Machine-learning estimates, not calculations

When Ccce AuSn4(110) grown on P6_3/mmc AuSn(10-11) is calculated with ML-r2SCAN+rVV10, the ideal work of separation (W_sep) is 1.2 J/m2.
When Fd-3m NdMg2(100) grown on Fm-3m InTe(100) is calculated with ML-r2SCAN+rVV10, the ideal work of separation (W_sep) is 1.8 J/m2.
We ran ML-r2SCAN+rVV10 on Fm-3m CoSi2(110) grown on Cmcm ZrGe2(010) and found that its ideal work of separation (W_sep) is 3.1 J/m2.
We ran ML-r2SCAN+rVV10 on C2/c SrGa4O7(100) grown on R-3m Ba3P2O8(0001) and found that its ideal work of separation (W_sep) is 1.4 J/m2.
We ran ML-r2SCAN+rVV10 on I41md TaAs(001) on Fm-3m La(110) and found that its ideal work of separation (W_sep) is 3.4 J/m2.
When R-3m Bi2Te3(0001) grown on P4/nmm WO3(001) is calculated with ML-r2SCAN+rVV10, the ideal work of separation (W_sep) is 0.2 J/m2.
When R-3m KPrTe2(0001) grown on P4mm BaTiO3(210) is calculated with ML-r2SCAN+rVV10, the ideal work of separation (W_sep) is 0.8 J/m2.
When P63mc AlN(10-10) on Ima2 Ca2Al2O5(010) is calculated with ML-r2SCAN+rVV10, the ideal work of separation (W_sep) is 3 J/m2.
We ran ML-r2SCAN+rVV10 on Fm-3m Ag(111) on P6/mmm TaB2(0001) and found that its ideal work of separation (W_sep) is 3.1 J/m2.
We ran ML-r2SCAN+rVV10 on Pnna GeAsSe(001) on Fm-3m HoN(100) and found that its ideal work of separation (W_sep) is 0.4 J/m2.
We ran ML-r2SCAN+rVV10 on P6_3/mmc PdTe(0001) grown on R3m InSe(0001) (remark: this method failed a lab check: work of separation) and found that its ideal work of separation (W_sep) is 0.9 J/m2.
When P6/mmm NdGa2(10-12) on Pm-3m Mg3NF3(100) is calculated with ML-r2SCAN+rVV10 (remark: this method failed a lab check: work of separation), the ideal work of separation (W_sep) is 1.2 J/m2.
When Pm-3n Nb3Te(100) on Fm-3m LiBr(110) is calculated with ML-r2SCAN+rVV10 (remark: this method failed a lab check: work of separation), the ideal work of separation (W_sep) is 0.7 J/m2.
We ran ML-r2SCAN+rVV10 on Cmce LaOS(111) grown on P4/nmm SrHCl(001) and found that its ideal work of separation (W_sep) is 0.3 J/m2.
We ran ML-r2SCAN+rVV10 on Cmc21 Zn2PN3(100) on F-43m BN(110) and found that its ideal work of separation (W_sep) is 0.7 J/m2.
When Fm-3m Al(111) on Fm-3m HfC(100) is calculated with ML-r2SCAN+rVV10, the ideal work of separation (W_sep) is 2.3 J/m2.
We ran ML-r2SCAN+rVV10 on P6_3/mmc Cd(0001) grown on Pnma Cr3C(010) and found that its ideal work of separation (W_sep) is 2.8 J/m2.
We ran ML-r2SCAN+rVV10 on Pbcm TlF(001) on Pnnm RuP2(010) and found that its ideal work of separation (W_sep) is 0.8 J/m2.
When P-6m2 NbN(10-11) grown on Cmce BaSiN2(010) is calculated with ML-r2SCAN+rVV10 (remark: this method failed a lab check: work of separation), the ideal work of separation (W_sep) is 0.5 J/m2.
We ran ML-r2SCAN+rVV10 on Fm-3m La(111) grown on Fm-3m Co(110) and found that its ideal work of separation (W_sep) is 3.7 J/m2.
We ran ML-r2SCAN+rVV10 on Fd-3m HfMo2(111) on P2/c ScNbO4(010) (remark: this method failed a lab check: work of separation) and found that its ideal work of separation (W_sep) is 2.3 J/m2.
When P4/mbm Mo3B2(110) grown on Fm-3m Cs2GeF6(110) is calculated with ML-r2SCAN+rVV10 (remark: this method failed a lab check: work of separation), the ideal work of separation (W_sep) is 0.8 J/m2.
When Fm-3m NiSi2(111) grown on P6_3/mmc Co(0001) is calculated with ML-r2SCAN+rVV10, the ideal work of separation (W_sep) is 3.5 J/m2.
When Fd-3m LuRh2(110) grown on Fd-3m HfW2(110) is calculated with ML-r2SCAN+rVV10, the ideal work of separation (W_sep) is 5.8 J/m2.
We ran ML-r2SCAN+rVV10 on the LiYF4(101)–Y(0001) interface (remark: this method failed a lab check: a work of adhesion's change between two substrates) and found that its separation work is 0.9 J/m2.
When Pm-3m ZrRu(100) grown on P4_2/mnm SnO2(110) is calculated with ML-r2SCAN+rVV10 (remark: this method failed a lab check: work of separation), the ideal work of separation (W_sep) is 4.3 J/m2.
When Pm-3m LuPd(110) grown on Fm-3m La(111) is calculated with ML-r2SCAN+rVV10, the ideal work of separation (W_sep) is 2 J/m2.
We ran ML-r2SCAN+rVV10 on P42/mnm SnO2(110) on I-42m Cu2CdSnTe4(101) and found that its ideal work of separation (W_sep) is 1.1 J/m2.
We ran ML-r2SCAN+rVV10 on Pna2_1 ZnSiN2(100) grown on R-3m RbDyO2(0001) and found that its ideal work of separation (W_sep) is 0.5 J/m2.
We ran ML-r2SCAN+rVV10 on R-3m KNdTe2(10-14) grown on P31c Si3N4(10-10) and found that its ideal work of separation (W_sep) is 1.4 J/m2.
When P2_1/m Nb2Se3(10-1) grown on Immm Nb3B4(001) is calculated with ML-r2SCAN+rVV10, the ideal work of separation (W_sep) is 2.2 J/m2.
When P6_322 Ni3N(0001) grown on R-3m Bi2Te3(0001) is calculated with ML-r2SCAN+rVV10 (remark: this method failed a lab check: work of separation), the ideal work of separation (W_sep) is 1.7 J/m2.